Approximate values: calculated results with some random noise added.

For the (-1/0) level relative to the valence band maximum of a pair made of In on the Ga site and Fe on the Ga site in β-Ga2O3, approximate PBE0 yields about 4.0 eV.
The approximate r²SCAN+rVV10 with HSE06 band edges data give the barrier height for electrons going from SrO2 to Bi2Se3 for Bi2Se3(0001)/SrO2(001) as about -5.00 eV.
The metastable (+5/+6) level relative to the valence band maximum that approximate HSE assigns to a pair made of Hf on the Al site and C on the O site in α-Al2O3 (R-3c) (remark: C_O–Hf_Al(+5) may not be converged; the host may rearrange around C_O–Hf_Al(+5)) is about 0.6 eV.
According to approximate HSE, the metastable (+4/+5) level's depth below the conduction band minimum for a pair made of F at an interstitial site and S on the O site in monoclinic HfO2 (P21/c) (remark: S_O–F_i(+5) can rearrange into a lower defect; the host may rearrange around S_O–F_i(+5); S_O–F_i(+5) may not be converged; S_O–F_i can rearrange into a lower defect) equals about 3.13 eV.
Approximate r²SCAN with HSE06 band edges p-type barrier height for a V3Pd contact to InAs(001) (remark: this method failed its lab check): about 0.37 eV.
Note that the approximate HSE (+1/+2) level's depth below the conduction band minimum for the Al vacancy in theta-Al2O3 (remark: v_Al(+2) can rearrange into a lower defect; the host may rearrange around v_Al(+2); the host may rearrange around v_Al(+1)) is 6.21 eV.
For the migration barrier in all three dimensions for Zr_{i} diffusion in GaAs (1+ charge state, unpaired electrons: 3) (remark: If the spin changes on the way, to 1 unpaired electrons, the barrier in r2SCAN could be as low as 1.26 eV), the approximate HSE value is 2.19 eV.
Method: approximate HSE; property: 2D migration barrier in the (0 0 1) plane; structure: S migration by the interstitial mechanism in La2O3 (P-3m1, hexagonal, charge +2); value: about 1.12 eV.
Method: approximate PBE0; property: (0/+1) level relative to the valence band maximum; structure: a pair made of F on the O site and Al on the Ge site in α-quartz GeO2 (P3121); value: about 1.28 eV.
System: F_{i} diffusion in rutile GeO2 (1+ charge state); functional: approximate r²SCAN; 3D migration energy E_m (upper bound): about 2.08 eV.
The approximate PBE0 data give the (0/+1) level relative to the valence band maximum for a pair made of an O interstitial and P on the Si site in alpha-quartz SiO2 as 2.8 eV.
For the barrier height for electrons going from β-In0.5Ga1.5O3 to β-In0.25Ga1.75O3 for the β-In0.5Ga1.5O3/β-In0.25Ga1.75O3 interface on β-In0.25Ga1.75O3(001), the approximate dielectric-dependent hybrid+SOC value is 0.09 eV.
For Se_Si in the film at the a-Ti0.50Si0.50/Si interface (sample 6, site 4, neighbors: 6 Ti, 1 Si), approximate r²SCAN (VASP, relaxed) gives the electron injection barrier shift as about -0.13 eV.
Turning to P migration by the vacancy mechanism in SiC (F-43m, 3C, on Si's site, paired with a vacancy of Si, charge 0, unpaired electrons: 1), the approximate HSE highest TS energy among impurity hops amounts to about 5.12 eV.
Going by approximate r²SCAN with HSE06 band edges, the n-type barrier height for a Nb3Ga2 contact to InGaAs2(001) (remark: this method failed its lab check) should be about 0.04 eV.
Checked the approximate r²SCAN solute-vacancy binding energy (positive when binding is favorable) for Mn migration by the vacancy mechanism in Mo (Im-3m, bcc, on Mo's site, paired with a vacancy of Mo) and got 0.1 eV.
